Estimated by a model fitted to DFT

According to estimated r2SCAN+rVV10, NbAs (103) on top of Th3N4 (0001) (remark: this method failed a lab check: work of separation) has an ideal work of separation (W_sep) of 1.36 J m⁻².
According to estimated r2SCAN+rVV10, Co2AlSi2 (01-11) on top of YOF (0001) (remark: this method failed a lab check: work of separation) has an ideal work of separation (W_sep) of 0.54 J m⁻².
At the estimated r2SCAN+rVV10 level, YAg (110) on top of AlB2-type YSi2 (11-20) shows an ideal work of separation (W_sep) of 2.01 J m⁻².
At the estimated r2SCAN+rVV10 level, YB6 (110) on top of Ti3InN (111) shows an ideal work of separation (W_sep) of 3.63 J m⁻².
According to estimated r2SCAN+rVV10, Cr3Si (110) on top of Mg (10-11) has an ideal work of separation (W_sep) of 2.86 J m⁻².
According to estimated r2SCAN+rVV10, Nb3B4 (001) on top of Rb2PtS2 (001) (remark: this method failed a lab check: work of separation) has an ideal work of separation (W_sep) of 0.36 J m⁻².
According to estimated r2SCAN+rVV10, TiAl (001) on top of ScNiSb (110) (remark: this method failed a lab check: work of separation) has an ideal work of separation (W_sep) of 3.17 J m⁻².
At the estimated r2SCAN+rVV10 level, ThSe (100) on top of Sr2Nb5O9 (001) shows an ideal work of separation (W_sep) of 2.04 J m⁻².
According to estimated r2SCAN+rVV10, LaSn3 (111) on top of LaYO3 (110) (remark: this method failed a lab check: work of separation) has an ideal work of separation (W_sep) of 0.95 J m⁻².
At the estimated r2SCAN+rVV10 level, Pm-3m RbHgF3(110) on I-42d AgInTe2(110) shows an ideal work of separation (W_sep) of 1.08 J m⁻².
According to estimated r2SCAN+rVV10, InP (100) on top of CdSnAs2 (100) has an ideal work of separation (W_sep) of 1.37 J m⁻².
At the estimated r2SCAN+rVV10 level, AuZn (100) on top of BaTiSi3O9 (0001) (remark: this method failed a lab check: work of separation) shows an ideal work of separation (W_sep) of 1.33 J m⁻².